Approximate values from a learned model:

We ran ML-r²SCAN on ZrHfSbP (#164) and found that its ratio of absorption cross-section to particle volume for a small sphere suspended in water at wavelengths of 400 to 700 nm is 13 μm²/μm³.
We ran ML-r²SCAN on HfRh2Sr3 (#167) and found that its shear sound velocity is 1.7 km/s.
When Mo3CrSi3 (Cmcm) is calculated with ML-r²SCAN, the interband part of Im ε(ω) at a photon energy of 3 eV is 17.
We ran ML-r²SCAN on CaRh2Ga5 (R3c) and found that its theoretical density is 7.0 g/cm3.
When Pd7MgSi2 (#139) is calculated with ML-r²SCAN, the elastic modulus (E) is 152 GPa.
When Pt3Mo4Sr18 (#12) is calculated with ML-r²SCAN, the C11 is 38 GPa.
When Ba3PdPt2Zn2Al (Amm2) is calculated with ML-r²SCAN, the ρ0 × λ is 23 ×10⁻¹⁶ Ω m².
When ZnNb4 (#69) is calculated with ML-r²SCAN, the speed of sound (longitudinal) is 5.2 km/s.